Estimates from a network trained on simulations for possibly hypothetical materials (not first-principles results):

## ZnCuTa in #189
ML-r2SCAN results
bulk modulus: 179 GPa